Provenance: each value below was estimated by a machine-learned model emulating the named method, and none was calculated or measured. Some random noise has been added.

[ML-DFT-HSE06] The binding energy Eb (neutral defects, positive if bound) for a substitutional Li impurity at the Ga site adjacent to a substitutional Te impurity at the As site (LiGa–TeAs) in gallium arsenide is 2.11 eV.
ML-DFT-HSE06 puts the pairing energy (neutral defects, positive means attraction) for Se on O's site next to interstitial Ni in tetragonal SrTiO3 (I4/mcm) at 0.0 eV.
For a nearest-neighbor Sb$_{\mathrm{La}}$–C$_{\mathrm{i}}$ pair in hexagonal La$_{2}$O$_{3}$, ML-DFT-HSE06 gives the binding energy of the complex (positive = bound) for neutral defects as about 3.8 eV.
In this work, the E_bind (neutral defects, isolated defects minus complex) for a pair made of a substitutional Ti impurity and a substitutional vanadium impurity in cubic diamond (carbon) at the ML-DFT-HSE06 level is 1.7 eV.
Going by ML-DFT-HSE06, the E_bind for neutral pair from neutral constituents (energy released on pairing) for a Be-on-Y substitution adjacent to a La-on-Y substitution in cubic yttrium oxide (Ia-3) should be about 0.6 eV.
The ML-DFT-HSE06 association energy (positive if bound) for neutral pair from neutral constituents for a complex of a vanadium-on-aluminum substitution and scandium in an interstitial position in rhombohedral AlLaO3 is about 1.4 eV.
With ML-DFT-HSE06, the binding energy (positive if they attract) (between neutral defects) for Sc on Si's site next to Te on N's site in beta-Si3N4 (P63/m) is about 5.1 eV.
The ML-DFT-HSE06 prediction for the binding energy (positive if they attract) (between neutral defects) of the complex formed by a vanadium-for-Be substitution and a Ba-for-Be substitution in bromellite (beryllium oxide) is 1.2 eV.
The ML-DFT-HSE06 result for the binding energy (neutral defects, > 0 is attractive) of a pair made of carbon incorporated on the oxygen sublattice and manganese incorporated on the silicon sublattice in sinoite (N2OSi2) is about 3.0 eV.
ML-DFT-HSE06 binding energy Eb (neutral defects, energy released on pairing) for a Re_Ga-Ni_i pair in CuAu-I ordered InGaAs2 (P-4m2, an ordered alloy): 1.2 eV.
According to ML-DFT-HSE06, the binding energy (energy released on pairing) for neutral pair from neutral constituents for an As_O-Nb_Hf pair in monoclinic HfO₂ (P2₁/c) equals 2.8 eV.
What does ML-DFT-HSE06 give for the binding energy (positive if they attract) (between neutral defects) of the (Pt_Si + O_i) complex in zircon (ZrSiO4)? 1.2 eV.
Note that the ML-DFT-HSE06 complex binding energy for neutral defects (energy cost of separating the pair) for substitutional copper on the titanium site paired with ruthenium at an interstitial site in tetragonal TiSrO3 is about 5.03 eV.
The ML-DFT-HSE06 data give the E_bind (positive = bound) for neutral pair from neutral constituents for a nearest-neighbor S_O–Wᵢ pair in copper(I) oxide (Cu₂O) (Pn3̄m) as 0.3 eV.
